These calculated values have been blurred a little, so none is exact

crystal & symmetry & case & functional & remark & result \\
\hline
monoclinic HfO2 & P21/c & substitutional Ti on the Hf site paired with a single O interstitial at nearest-neighbour distance & approximate HSE06 & - & transition level for -2/-3 relative to the VBM 4.12 eV \\
3C-SiC & F-43m & N_C-V_C complex & approximate HSE06 & - & binding energy (positive if they attract) (N_C(+1) + v_C(+1) → N_C–v_C(+2)) -0.57 eV \\
wurtzite GaN & P63mc & Cd substituting for Ga next to S replacing a N atom & approximate HSE06 & - & equilibrium binding energy at mid-gap 0.36 eV \\
diamond cubic Si & Fd-3m & extra, interstitial H atom beside Au at a Si site & approximate HSE06 & - & ε(+1/0) referenced to the valence band edge 0.41 eV \\
alpha-quartz SiO2 & - & B on Si's site next to C on O's site & approximate HSE06 & - & transition level for +1/0 relative to the VBM 3.7 eV \\
TiO2 & - & vacancy-mediated Mg_Ti (V_Ti partner), q = -6, rutile & approximate HSE06 & 1 of the search's elastic bands or relaxations gave no result, which could hide a lower path; The guest and the vacancy have formal charges of one sign, so they may repel, and be kept together only by the definition & migration barrier (in all three dimensions) 1.55 eV \\
beta-Ga2O3 & C2/m & Al on Ga's site next to Si on Ga's site & approximate HSE06 & - & binding energy (attraction positive) for Al_Ga(0) + Si_Ga(+1) → Al_Ga–Si_Ga(+1) -0.61 eV \\
HfZrO4 & Pc & Si_Hf substitutional defect paired with the Ta_Hf substitutional defect at nearest-neighbour distance, an ordered alloy & approximate HSE06 & some electrons of Si_Hf–Ta_Hf(-2) may be the host's own; some electrons of Si_Hf–Ta_Hf(-4) may be the host's own; Si_Hf–Ta_Hf(-4) may not be converged & thermodynamic charge transition level (-2/-4) from the valence band 5.1 eV \\